Neural-network predictions for real and hypothetical materials (not simulated directly).

At the ML model of the study of adsorption in HSE06+D4 (starting from r2SCAN's structures) level, the (131) surface plane of Mo2In6YN5 [Cmmm, orthorhombic] shows a ΔE_ads of O (HSE06-D4) of -0.45 eV.
At the ML-r2SCAN+U and HSE06 level, Ni2Cu3CdF12 [P42nm, tetragonal] shows an ion-clamped dielectric constant of 2.43.
At the ML-r2SCAN level, KCa6O8 [P21/m, monoclinic] shows a predicted band gap of 0.00 eV.
According to ML-r2SCAN with HSE06 band edges, a LaPb3 contact to GaN(10-10) (remark: this method failed a lab check) has an n-type barrier height of 0.92 eV.
At the ML-r2SCAN level, the (Zr_W + W_Zr) defect complex in W2ZrO8 [C2/c, monoclinic] (charge: 0) shows a total energy change on exchanging the positions of two nearby atoms of 2.52 eV.
According to ML-r2SCAN+rVV10, MoSi2N4 monolayer on a Sn(100) electrode has a work of adhesion W_adh for rigid separation of 0.32 J/m².
According to ML-r2SCAN, Cu2K2GeSe4 [Ibam, orthorhombic] has an electronic part of the relative permittivity at the r²SCAN level of 6.22.
According to ML-r2SCAN+rVV10, MoMnAs [F-43m] has an incompressibility of 217 GPa.
According to ML-r2SCAN, Al7Mg5S16 [P2/m, monoclinic] (remark: without LO-TO splitting) has a highest Γ-point phonon frequency of 493 1/cm.
At the ML-r2SCAN level, Al2RhFe [Pmmn, orthorhombic] shows a plasma frequency of 2.98 eV.
According to an ML model of a dielectric-dependent hybrid + SOC, SrHfO3/BaTiO3 on BiScO3(001) (remark: this method failed a lab check) has a CBO (BaTiO3 relative to SrHfO3) of -2.44 eV.
According to ML-r2SCAN+U and HSE06, SnFe6MgYKO14 [P21/c, monoclinic] has an ion-clamped dielectric constant of 4.19.
At the ML-r2SCAN+rVV10 level, Ca(001) on Mo-ended Mo2B(001) (CuAl2 structure) (remark: this method failed a lab check) shows a W_sep of 2.08 J/m².
At the ML-r2SCAN level, AlRhRuSc [P-62m, hexagonal] shows an incompressibility of 170 GPa.
At the ML-r2SCAN+rVV10 with HSE06 band edges level, an orthorhombic Pd3B(001) contact to tetragonal PbTiO3(100) (remark: this method failed a lab check) shows an n-type barrier height of 0.81 eV.
At the ML-r2SCAN+rVV10 with HSE06 band edges level, scheelite-structured CaMoO4(112) covered by Re(0001) shows an n-type barrier height of 0.74 eV.
At the ML-r2SCAN level, Sn29.6Zn5.6O64.8 glass (remark: a learned potential made the glass) shows a static relative permittivity of 14.7.
At the ML-r2SCAN+rVV10 level, Li4P2S6 [P-3m1] shows a predicted band gap of 2.97 eV.
According to ML-r2SCAN+rVV10, AlHgAsTe [R3m, rhombohedral] has a mean κ_lat at 300 K with no phonon–isotope scattering (r2SCAN phonon BTE) of 2.13 W/m-K.
According to ML-r2SCAN+rVV10, cubic ScAl3(100)/tetragonal PbClF(001) (remark: this method failed a lab check) has a W_sep of 0.66 J/m².
According to ML-r2SCAN, Pd3Ti on amorphous SiO2 (remark: a learned potential made the glass; this method failed a lab check) has an effective gate work function φ_m,eff of 4.35 eV.
At the ML-r2SCAN+rVV10 level, zinc-arsenic-tellurium-selenium glass (18 at.% Zn, 20 at.% As, 30 at.% Te and 32 at.% Se) (remark: a learned potential made the glass) shows a per-atom formation energy of -0.15 eV atom⁻¹.
At the ML-r2SCAN+rVV10 level, Al19.4Zr11.7Ti5.5O63.4 glass (remark: a learned potential made the glass) shows an elastic modulus (E) of 144 GPa.
According to ML-r2SCAN with HSE06 band edges, carbon at the arsenic position in Zn2Sr2As3 [C2/m, monoclinic] (in the growth that favours it most) (remark: further charges may be stable) has a ΔH_f (E_F = E_VBM + E_g/2) of 3.24 eV.